Surrogate-model predictions

Q: What does ML-estimated HSE06 hybrid DFT give for Sr on Si's site next to a vacancy of Si in α-quartz SiO2 [P3221] (remark: shallow levels aren't counted)?
A: The double donor level (2+/1+) above E_v is 0.61 eV.

Q: What does estimated HSE06 hybrid DFT give for a nearest-neighbor Mn_i–P_Si pair in 4H-silicon carbide (remark: shallow levels aren't counted)?
A: The donor level (1+/0) above E_v is 2.69 eV.

Q: What does ML-HSE06 hybrid DFT give for a nearest-neighbor Li_i–Hf_Ga pair in gallium arsenide (GaAs)?
A: The pair binding energy (Hf_Ga^1+ + Li_i^1+ → (Hf_Ga-Li_i)^2+, energy cost of separating the pair) is -0.26 eV.

Q: What does surrogate HSE06 hybrid DFT give for As on O's site next to interstitial Na in monoclinic HfO2 [P21/c]?
A: The pair binding energy (As_O^1- + Na_i^1+ → (As_O-Na_i)^0, energy cost of separating the pair) is 0.51 eV.